A fitted model's guesses for possibly hypothetical materials (not first-principles results).

Crystal, Space group, Case, Functional, Remark, Ionization potential [eV]
Ge2PtSe6 (1 1 -2), "C2/m, no. 12", from the bulk band edges, ML-HSE, -, 5.88
Fr2O8P2Zr (01-13), "P-3m1, no. 164", from the bulk band edges, ML-HSE, -, 7.57
BeTe4Zn3 (1 0 1), "I-42m, no. 121", from the bulk band edges, ML-HSE, -, 5.65
Sr3CuRhO6, C2/c, "(22-1) surface, from the bulk band edges", ML-r²SCAN, -, 3.40
AgTi2(PS4)3, P4, "(110) surface, from the bulk band edges", ML-HSE, -, 6.65
tetragonal inverse spinel magnesium orthostannate (1 1 0), -, from the bulk band edges, ML-r²SCAN, -, 6.61
CaCl9Ga2KTc (0 0 1), "Pnma, no. 62", from the bulk band edges, ML-HSE, -, 6.98
CsS4SiTm (2 1 0), "P212121, no. 19", from the bulk band edges, ML-HSE, 4f levels left out, 6.55